- SeZn2F6 (space group P-31m): ML-r2SCAN shifted to the HSE06 gap linear absorption coefficient (direct transitions, 589 nm) 0 per μm
- Ca3(BO3)As (space group P63/mmc, no. 194): ML-r2SCAN+rVV10 shifted to the HSE06 gap linear absorption coefficient (direct transitions, 589 nm) 0 per μm
- Li4MgAl10O16(OH)4 (space group Pnc2, no. 30): ML-r2SCAN shifted to the HSE06 gap linear absorption coefficient (direct transitions, 589 nm) 0 per μm
- SrCaCdBi2 (space group Cmc21, no. 36): ML-r2SCAN+rVV10 shifted to the HSE06 gap linear absorption coefficient (direct transitions, 589 nm) 22 per μm
- Sc2In7Ga7O24 (space group Ibam): ML-r2SCAN shifted to the HSE06 gap linear absorption coefficient (direct transitions, 589 nm) 0 per μm
- Fr2La2ZrAs3S12 (space group P-1, no. 2): ML-r2SCAN+rVV10 shifted to the HSE06 gap linear absorption coefficient (direct transitions, 589 nm) 0 per μm
- InBi3(SO4)6 (space group Pc, no. 7): ML-r2SCAN shifted to the HSE06 gap linear absorption coefficient (direct transitions, 589 nm) 0 per μm
- Nd2Si3O9 (space group P63/mcm, no. 193): ML-r2SCAN shifted to the HSE06 gap linear absorption coefficient (direct transitions, 589 nm) 0 per μm